According to ML-r2SCAN with HSE06's shift, amorphous Ta35Si31Hf21Sr13 oxide (remark: a learned potential made the glass; this method failed a lab check) has a predicted Tauc gap of 5.14 eV.
According to ML-r2SCAN, orthorhombic Sr3AgIn [Cmcm, no. 63] has a plasma frequency of 2.88 eV.
According to ML-HSE06, BeSiN2 [I-42d] has an electronic permittivity of 4.25.
At the ML-r2SCAN+rVV10 level, amorphous Si69C17N14 at 2.371 g/cm³ (remark: a learned potential made the glass) shows a Young's modulus of 144 GPa.
According to ML-r2SCAN+rVV10 with HSE06 band edges, α-CdP2(100) on top of fluorite CaF2(111) has a valence offset (film less substrate) of 5.21 eV.
At the ML-HSE06 level, LiPdGeO4 [Imma] shows a predicted band gap of 1.91 eV.
According to ML-r2SCAN+rVV10 with HSE06 band edges, an AuCu3-type TmIn3(111)/tetragonal CdZnTe2(100) [zincblende (110)] Schottky contact (remark: this method failed a lab check; 4f levels left out) has an electron barrier of 0.60 eV.
According to ML-r2SCAN+rVV10, orthorhombic Ba4PtAuI2 [Pmm2, no. 25] has a predicted band gap of 0.00 eV.
According to ML-HSE06+SOC, the interface of Zn0.75Cd0.25Te with In0.625Ga0.375As0.4375Sb0.5625 on a (001) GaSb substrate (remark: this method failed a lab check) has an electron barrier from the first layer into the second of -1.02 eV.
According to ML-r2SCAN+rVV10 with HSE06 band edges, a hexagonal Nb2AlC(0001)/orthorhombic CaNb2O4(011) Schottky contact (remark: this method failed a lab check) has an electron barrier of 1.62 eV.
At the ML-r2SCAN, quasi-harmonic to first order level, Ta3BP2 [P-3m1] shows a mean linear thermal expansion at 300 K by r2SCAN of 6.2 10⁻⁶/K.
According to ML-DD-RSH-CAM, N incorporated on the Se sublattice in monoclinic Sc2Se3 [C2/m, no. 12] (remark: further charges may be stable) has a transition level above valence band (0/-1) of 0.06 eV.
At the ML model of the study of adsorption in HSE06 (starting from r2SCAN's structures) level, a (0001)-oriented surface of hexagonal Ti2AlN [P63/mmc, no. 194] shows an adsorption energy of O by HSE06 of -3.48 eV.
According to ML-r2SCAN+rVV10, a film of CuAu(101) on Ta-terminated TaN(10−11) (tungsten carbide structure) (remark: this method failed a lab check) has a work of separation of 3.59 J/m².
At the ML-HSE06 level, orthorhombic CeAs2N3 [Cmc21, no. 36] shows a predicted band gap of 2.03 eV.
According to ML-r2SCAN, tetragonal EuClF [P4/nmm, no. 129] has an electronic permittivity by r2SCAN of 3.54.
According to ML-r2SCAN, amorphous Si89Al11 oxide (remark: a learned potential made the glass) has a formation energy of -2.92 eV/atom.
According to ML-r2SCAN, monoclinic PuH2Br6 [C2/c, no. 15] has a shear modulus of 4.13 GPa.
According to ML-r2SCAN, Na7BiPb7F24 [I4] (remark: without LO-TO splitting) has a highest zone-center phonon of 403 cm-1.
At the ML-r2SCAN+rVV10 level, the (100) surface of LiCuAsSe4 [I-4] shows a work function of 5.37 eV.
According to ML-r2SCAN, a (102)-oriented surface of tetragonal BaZnSi2As4 [I-4, no. 82] (from the bulk band edges) has an ionization potential of 4.26 eV.
At the ML-r2SCAN+rVV10 level, Ba2CaBi2 [Ibam] shows a shear modulus of 12.2 GPa.
At the ML-r2SCAN+rVV10 level, a (011)-oriented surface of monoclinic CaAs2 [P21/c, no. 14] (from the bulk band edges) shows an ionization potential of 3.69 eV.
According to ML-r2SCAN on a learned potential's paths, S vacancy diffusion in tetragonal La2Y11Se2S11 [I4/mmm, no. 139] (path: the easiest) has a migration barrier of 2.12 eV.
According to ML-r2SCAN, hexagonal Ca2MgPd2 [P-62m, no. 189] has a shear modulus of 24.2 GPa.
At the ML-r2SCAN level, amorphous Hf57Ta28Ba15 oxynitride with 7% N (remark: a learned potential made the glass) shows a static dielectric constant of 18.1.
According to ML-HSE06+SOC, the interface of In0.5Ga0.5Sb with In0.1875Al0.8125Sb on a (001) AlP0.5Sb0.5 substrate (remark: this method failed a lab check) has a hole barrier from the first layer into the second of 0.47 eV.
At the ML-HSE06 level, H incorporated on the S sublattice in monoclinic RhSnS [P21/c, no. 14] (remark: further charges may be stable) shows a transition level above valence band (0/-1) of 0.25 eV.
According to ML-r2SCAN+D3, a-AsTeSe (atomic ratio As:Te:Se = 26:8:66) (remark: a learned potential made the glass) has a predicted gap without tail states of 1.49 eV.
According to ML-HSE06, KMnRuGe2 [I-4m2] has a predicted band gap of 0.00 eV.
According to ML-r2SCAN, a (001)-oriented surface of tetragonal Co2Ge [P4/nmm, no. 129] has a work function of 4.55 eV.
At the ML-r2SCAN+rVV10 level, orthorhombic BaSnSeF2 [I212121, no. 24] shows a hole mass of 0.89 m_e.